All results below come from a machine-learned surrogate that estimates what the named method would give; none is a calculation or measurement. Some random noise has been added.

In the ML-r2SCAN description of a layer of In(101) on a substrate of Al2O3(0001) (corundum structure) with S at a dose of 8.9e14 cm^-2 sandwiched between them (remark: not checked against measurements), the interfacial work of separation is 0.9 J/m².
ML-r2SCAN puts the dopant segregation energy (positive if the dopant prefers the semiconductor interior to every interface site) for Sb occupying one Si site at the SiGe(110) face beneath a layer of ZrSi2 (C49) (remark: an idealized interface) at -1.22 eV.
The ML-HSE06 number for the pair binding energy (energy of the isolated neutral defects minus that of the neutral pair) of the 1NN complex of a single Co interstitial with O at a site normally held by Ge in SiGe is 1.8 eV.
For a system consisting of rhombohedral trifluoride-type AlF3(10-10) coated with Cu3Au(111), with Cl at 7.5 atoms per nm² at the boundary (remark: not checked against measurements), the ML-r2SCAN interfacial work of separation (both surfaces relaxed, impurity retained by the one that binds it more strongly) is 0.1 J/m2.
According to ML-HSE06, the total binding energy (energy released on assembling the neutral cluster from isolated neutral defects) for the vacancy-dopant cluster SnIn2V in Ge equals 2.55 eV.
Here the association energy (energy released on pairing, with all species neutral) for a pair of adjacent defects in monolayer MoS2 comprising Se occupying one S site and Ge on the Mo sublattice is given by ML-HSE06 as 0.22 eV.
The ML-HSE06 defect binding energy (pair and separate parts all uncharged, positive means bound) for CaF2 containing the Se_F substitutional defect and one P atom in place of a host F atom as nearest neighbours is 2.78 eV.
The ML-r2SCAN number for the segregation energy (dopant energy at the best interface site minus that inside the semiconductor) of a single H interstitial sitting between the Ta5Si3 film and the Ge(001) surface (remark: an idealized interface) is -1.47 eV.
According to ML-r2SCAN, the interfacial segregation energy for the Pd2Ge/Si(111) heterointerface hosting a single Pt interstitial (remark: an idealized interface) equals -1.77 eV.
Checked the ML-r2SCAN relaxed work of separation (cost per unit area of detaching the film, with the impurity on the more favourable face) for the Ti(0001)/AlF3(10-10) (rhombohedral trifluoride structure) interface with Cl at a coverage of 1 ML (remark: not checked against measurements) and got about 0.1 J/m2.
Note on the Se-on-N substitution and one H atom in an interstitial position side by side in wurtzite AlN: neutral-pair binding energy (positive when the pair is more stable than its separate neutral parts) with ML-HSE06 is 0.9 eV.
The value we adopt for the ML-r2SCAN minimum segregation energy (interface minus semiconductor interior, at the most favourable site) of the ScRu (relaxed from COD 1523180)/Si(111) heterointerface hosting an interstitial Li atom (remark: an idealized interface) is -0.4 eV.
Modelling an interstitial F atom at the plane of contact between TiIr and Ge(001) (remark: an idealized interface) with ML-r2SCAN, one finds that the segregation energy (best interface site versus semiconductor bulk, negative values favour pile-up) is about -2.0 eV.
When one Zr atom in place of a host Ti atom in the first coordination shell of the Al_i defect in anatase TiO2 is treated with ML-HSE06, the neutral-pair binding energy (positive when the pair is more stable than its separate neutral parts) is 0.8 eV.
For the nearest-neighbour configuration of one La atom in place of a host Ga atom and the Cu_i defect in InGaAs2, ML-HSE06 gives the pair binding energy (neutral charge states, negative if unbound) as 0.9 eV.
ML-HSE06 | one Si atom in place of a host W atom next to Br substituting for S in monolayer WS2 | binding energy (separated minus paired, all defects neutral) | about 3.07 eV
